| Compound | Functional | Remark | Result |
|---|---|---|---|
| SnSe2(0001) on top of BaTe(100) | ML-r2SCAN+rVV10 with HSE06 band edges | - | valence band discontinuity ΔEv (positive if higher in SnSe2) -0.98 eV |
| NaHF2(01-12) on top of Au2O3(010) | ML-r2SCAN+rVV10 with HSE06 band edges | - | valence band discontinuity ΔEv (positive if higher in NaHF2) -3.46 eV |
| P-3m1 CaMg2As2(0001) on Fd-3m Ge(111) | ML-r2SCAN+rVV10 with HSE06 band edges | - | valence band discontinuity ΔEv (positive if higher in CaMg2As2) -0.67 eV |
| orthorhombic SrZrO3(001) on top of Ba2TiO4(10-1) | ML-r2SCAN+rVV10 with HSE06 band edges | - | valence band discontinuity ΔEv (positive if higher in SrZrO3) 0.00 eV |
| ferroelectric orthorhombic HfO2(110) on top of RuS2(100) | ML-r2SCAN+rVV10 with HSE06 band edges | - | valence band discontinuity ΔEv (positive if higher in HfO2) -1.68 eV |
| ZnV2O6(10-1) on top of KTbS2(0001), coincidence cell 2 | ML-r2SCAN+rVV10 with HSE06 band edges | 4f levels left out | valence band discontinuity ΔEv (positive if higher in ZnV2O6) -3.03 eV |
| RhF3(01-12) on top of Ca4As2O(101) | ML-r2SCAN+rVV10 with HSE06 band edges | - | valence band discontinuity ΔEv (positive if higher in RhF3) -1.54 eV |
| Fm-3m NaCl(110) on Pnma GeSe(100) | ML-r2SCAN+rVV10 with HSE06 band edges | - | valence band discontinuity ΔEv (positive if higher in NaCl) -2.82 eV |
| OsAl2(001) on top of Si(100), coincidence cell 3 | ML-r2SCAN+rVV10 with HSE06 band edges | - | valence band discontinuity ΔEv (positive if higher in OsAl2) -0.27 eV |
| SrCO3(101) on top of SrTiO3(100) | ML-r2SCAN+rVV10 with HSE06 band edges | - | valence band discontinuity ΔEv (positive if higher in SrCO3) -0.60 eV |
| SrZrN2(10-14) on top of CaH2(100) | ML-r2SCAN+rVV10 with HSE06 band edges | - | valence band discontinuity ΔEv (positive if higher in SrZrN2) 1.32 eV |
| R-3m SrCeN2(10-14) on F-43m InP(110) | ML-r2SCAN+rVV10 with HSE06 band edges | - | valence band discontinuity ΔEv (positive if higher in SrCeN2) -0.33 eV |
| Ag3PS4(110) on top of Ge(100), coincidence cell 3 | ML-r2SCAN+rVV10 with HSE06 band edges | - | valence band discontinuity ΔEv (positive if higher in Ag3PS4) -1.32 eV |
| Te2SO7(010) on top of ZnSiO3(110), coincidence cell 2 | ML-r2SCAN+rVV10 with HSE06 band edges | - | valence band discontinuity ΔEv (positive if higher in Te2SO7) -1.00 eV |
| SrS(100) on top of TiS2(0001) | ML-r2SCAN+rVV10 with HSE06 band edges | - | valence band discontinuity ΔEv (positive if higher in SrS) -0.03 eV |
| CaPtF6(01-12) on top of HfO2(011) (Pbca) | ML-r2SCAN+rVV10 with HSE06 band edges | - | valence band discontinuity ΔEv (positive if higher in CaPtF6) -1.04 eV |
| P212121 GeF2(100) on Pnma GeS(100) | ML-r2SCAN+rVV10 with HSE06 band edges | - | valence band discontinuity ΔEv (positive if higher in GeF2) -1.85 eV |
| InGaSb2(100) [zincblende (110)] on top of rhombohedral Ga2O3(0001) | ML-r2SCAN+rVV10 with HSE06 band edges | - | valence band discontinuity ΔEv (positive if higher in InGaSb2) 3.19 eV |
| Li3N(10-10) on top of Au2O3(110) | ML-r2SCAN+rVV10 with HSE06 band edges | - | valence band discontinuity ΔEv (positive if higher in Li3N) 0.70 eV |
| Pnma LaYO3(001) on Pnma SnS(100) | ML-r2SCAN+rVV10 with HSE06 band edges | - | valence band discontinuity ΔEv (positive if higher in LaYO3) -2.29 eV |
| P-4m2 Si3Ge(210) [diamond structure (310)] on I41/amd TaBO4(110) | ML-r2SCAN+rVV10 with HSE06 band edges | - | valence band discontinuity ΔEv (positive if higher in Si3Ge) 4.17 eV |
| Ga2Te5(101) on top of Rb2PtS2(013), coincidence cell 3 | ML-r2SCAN+rVV10 with HSE06 band edges | - | valence band discontinuity ΔEv (positive if higher in Ga2Te5) -0.04 eV |
| R-3 CaPtF6(01-12) on P-4m2 InGaP2(001) [zincblende (100)] | ML-r2SCAN+rVV10 with HSE06 band edges | - | valence band discontinuity ΔEv (positive if higher in CaPtF6) -3.69 eV |
| Pnma BaSi2O5(100) on P63mc ZnO(0001)B, fit 2 | ML-r2SCAN+rVV10 with HSE06 band edges | - | valence band discontinuity ΔEv (positive if higher in BaSi2O5) -1.63 eV |
| NaH(100) on top of InP(100) | ML-r2SCAN+rVV10 with HSE06 band edges | - | valence band discontinuity ΔEv (positive if higher in NaH) -1.76 eV |
| Ge2Sb2Te5(0001) on top of hexagonal Si3N4(10-10) | ML-r2SCAN+rVV10 with HSE06 band edges | - | valence band discontinuity ΔEv (positive if higher in Ge2Sb2Te5) 1.69 eV |
| P42/mnm ZnF2(100) on P21/c As2Se3(010) | ML-r2SCAN+rVV10 with HSE06 band edges | - | valence band discontinuity ΔEv (positive if higher in ZnF2) -4.11 eV |
| BaS(100) on top of Y6WO12(01-12) | ML-r2SCAN+rVV10 with HSE06 band edges | - | valence band discontinuity ΔEv (positive if higher in BaS) 1.51 eV |
| LiCl(100) on top of CuGaS2(101) | ML-r2SCAN+rVV10 with HSE06 band edges | - | valence band discontinuity ΔEv (positive if higher in LiCl) -2.81 eV |
| LaGaO3(100) on top of Si2N2O(110) | ML-r2SCAN+rVV10 with HSE06 band edges | - | valence band discontinuity ΔEv (positive if higher in LaGaO3) -0.95 eV |
| CaCd2As2(0001) on top of Ag2SO4(001) | ML-r2SCAN+rVV10 with HSE06 band edges | - | valence band discontinuity ΔEv (positive if higher in CaCd2As2) 1.84 eV |
| GdVO4(110) on top of BaTe2(100) | ML-r2SCAN+rVV10 with HSE06 band edges | 4f levels left out | valence band discontinuity ΔEv (positive if higher in GdVO4) -4.02 eV |